Calculated results with some random noise added

[approximate DFT-HSE06] monoclinic HfO2, Cu_i-Sc_Hf: binding energy (positive if they attract) (Sc_Hf(-1) + Cu_i(+1) → Sc_Hf–Cu_i(0)) = 0.76 eV